Dy5Au2Bi (I4/mcm) | ML-r2SCAN meta-GGA | plasma energy ħω_p 2.17 eV
Y3ZnIn4 (P-3) | ML-r2SCAN meta-GGA | plasma energy ħω_p 2.89 eV